According to ML-r2SCAN+rVV10, rock-salt LiH(100) deposited on hexagonal MoTe2(0001) (remark: this method failed a lab check) has a work of separation of 0.30 J/m².
According to ML-r2SCAN+rVV10 with HSE06 band edges, Pd(111) in contact with cuprite-type Cu2O(111) has an electron barrier of 1.14 eV.